This document contains no calculations or measurements, only machine-learned estimates of what each named method would give. Some random noise has been added.

For the Al_i defect bound to a dopant-vacancy complex of composition TeV in silicon, the sequential binding energy (energy with which the preformed neutral cluster holds one further neutral interstitial) expected from ML-HSE06 is 5.4 eV.
The pair binding energy (neutral charge states, negative if unbound) that ML-HSE06 assigns to a single O atom replacing Si next to the Cr-on-Ge substitution in SiGe, ordered as zinc blende (the real alloy is random) is about 2.2 eV.
What does ML-HSE06 give for the neutral-pair binding energy (positive when the pair is more stable than its separate neutral parts) of a substitutional Sr atom paired with one Cu atom in an interstitial position at nearest-neighbour distance in silicon? about 2.1 eV.
For the 1NN complex of substitutional F with the Cr interstitial in germanium, ML-HSE06 gives the neutral-state binding energy as 2.6 eV.
We consider Cr on a host lattice site in the first coordination shell of Be occupying one Ge site in germanium, for which the ML-HSE06 neutral complex binding energy is -0.12 eV.
For silicon containing Ag on the Si sublattice and interstitial vanadium as nearest neighbours, the ML-HSE06 binding energy (drop in energy from two distant neutral defects to one neutral pair) is 2.0 eV.
The entry for the TeC3V cluster in Si (remark: all defects neutral) records the ML-HSE06 total binding energy as 4.52 eV.
For a defect pair in SiGe, ordered as zinc blende (the real alloy is random) with Ag on the Ge sublattice next to Ba substituting for Ge, the ML-HSE06 neutral binding energy (referenced to the two isolated neutral defects, positive if pairing is favoured) is 1.2 eV.
Going by ML-HSE06, the pair binding energy (neutral charge states, negative if unbound) for substitutional Sc on the Si site directly beside substitutional N on the Ge site in SiGe should be 2.74 eV.
System: the Zn_i defect held at a vacancy with three C on neighbouring lattice sites in germanium (remark: all defects neutral); functional: ML-HSE06; binding energy of the added interstitial: about 5.1 eV.
With ML-HSE06, the association energy (energy released on pairing, with all species neutral) for one H atom in place of a host Ge atom with one Fe atom in place of a host Si atom as its nearest neighbour in SiGe, ordered as zinc blende (the real alloy is random) is 2.01 eV.
The short answer is that the ML-HSE06 binding energy (energy released when two neutral defects form a neutral pair) for an interstitial Na atom in the first coordination shell of the Ni-on-Ge substitution in germanium is 1.4 eV.
